Approximate values: calculated results with some random noise added.

Entry for a film of nickel monoboride (111) [Cmcm] on antimony trisulfide (101) [Pnma] (remark: this method failed a lab check: a barrier's change between two metals on one substrate): approximate r2SCAN+rVV10 with HSE06 band edges p-type Schottky barrier height = about 1.0 eV.
Turning to S on Ge's site next to a vacancy of Ge in diamond-cubic Ge (Fd-3m), the approximate HSE06 hybrid DFT pair binding energy for neutral defects (energy released on pairing) amounts to about 2.37 eV.
In the approximate r2SCAN meta-GGA description of Cl in an interfacial interstitial site of the Si0.75Ge0.25/Si(110) heterostructure (1.19 x 10^14 cm^-2) (remark: the alloy is an ordered stand-in), the segregation energy from bulk Si is -0.12 eV.
Density functional theory with approximate r2SCAN+rVV10 with HSE06 band edges puts the n-type Schottky barrier height for CuAu(101)/sodium fluoride (001) at about 4.3 eV.
[approximate HSE06 hybrid DFT] The segregation energy from bulk Si for Na in an interfacial interstitial site of the Si0.75Ge0.25/Si(001) heterostructure (1.69 x 10^14 cm^-2) (remark: the alloy is an ordered stand-in) is -0.1 eV.
The approximate r2SCAN meta-GGA prediction for the valence band offset ΔEv (positive if lower in Si) of the interface between the Si0.75Ge0.25 film and the Si(110) substrate (remark: the alloy is an ordered stand-in) is 0.3 eV.
For the valence band offset ΔEv (positive if lower in CdI2) for CdI2 on HfSe2 (remark: this method failed a lab check: barrier for holes), the approximate r2SCAN+rVV10 with HSE06 band edges value is 0.87 eV.
Within approximate r2SCAN meta-GGA, the unrelaxed Wad for largely disordered PtTi on amorphous Al2O3 with 7 O/nm² between them (remark: a learned potential made the glass) comes to 2.82 J m⁻².
Result for an Al0.875Ga0.125As0.0625Sb0.9375/GaSb0.8125As0.1875 heterostructure on a (001) InAs substrate, approximate HSE06 with spin–orbit coupling level, conduction band offset ΔEc (positive if lower in Al0.875Ga0.125As0.0625Sb0.9375): -0.5 eV.
Based on approximate r2SCAN meta-GGA, the (0/-2) defect level above the top of the valence band for a silicon-on-nitrogen antisite paired with a silicon-on-nitrogen antisite in beta-Si3N4 (P6_3/m) is estimated at 4.0 eV.
For P on Si's site next to P on Si's site in HfSiO4 (I41/amd), the metastable (+2/+1) defect level above the top of the valence band expected from approximate HSE06 hybrid DFT is 6.0 eV.
Here the per-defect segregation energy for a Σ5(310) grain boundary in W with O in hole 1 is given by approximate r2SCAN (Ansatz, on a learned potential's structure, mesh ang: 24) as about -3.38 eV.
For yttrium incorporated on the aluminum sublattice paired with yttrium incorporated on the aluminum sublattice in α-Al2O3, the pair binding energy for Y_{Al}[0] + Y_{Al}[0] -> (Y_{Al}–Y_{Al})[0] (energy released on pairing) expected from approximate PBE0 is 0.28 eV.
